Estimates, from a fitted model

# ML-estimated melting point T_m [K]; ML-estimated α_L [10⁻⁶/K]; ML-estimated Vickers hardness [GPa]; ML-estimated atomic volume Ω [Å³]
LiFe2Pt 1493 14.2 3.34 12.84
ONi3 1396 12.8 4.44 10.09
Li3NdNiI8 803 30.9 1.09 32.3
LaPd2 1627 13.6 3.56 19.66
Cr4CoCuO8 1955 7.8 11.8 10.25
Cu2MnS4Ti [Pmn21] 1246 7.8 2.97 19.36
Fe3(NO4)2 983 14.5 4.10 11.54
CaCd 1104 22.7 0.83 28.0
Ag3BiSe3 825 17.6 0.90 24.1
Ba4IrO6 1778 12.9 5.9 17.22
Cs3Sb2I3.32Br5.68 898 34.8 0.54 40.9
In2NiPb 773 17.6 2.32 21.6
Lu26Ga9Ru8 1398 11.1 5.5 22.5
Cs2TaCuS4 [Fddd] 1191 24.3 1.41 30.8
RbDy2BCl10 693 26.8 1.24 27.1
YbCoBr2Cl3 747 21.0 1.46 27.0
Zn4CdIn6S14 1299 10.1 2.60 22.5
Rb2GdCd3AsCl8 845 24.1 1.10 28.5
Sc15Zr2Te15 1968 13.5 3.15 24.6
Tl2Ga3Mn3Au 910 19.8 2.45 18.10
MnSi2 1498 11.0 12.1 12.21
I2Bi4O13 1074 10.4 3.66 13.87
ScB5O8(OH)2 1009 10.0 8.5 10.03
Tb3Hf2Co2 1242 11.0 3.37 22.4
Si(In3O5)4 1893 9.1 7.9 12.68
Pd3Bi2Te2 918 15.2 2.09 23.3
Er(ClO3)3 546 33.6 1.77 14.62
Sb2Rh3SSe 1286 11.8 4.87 18.45
RuSn [P213] 1800 9.8 6.6 17.17
Li2LaCl5 876 27.2 0.96 22.5
BaGa2PbWO8 1522 6.5 4.62 15.56
NiSnAu 1072 14.9 3.05 16.65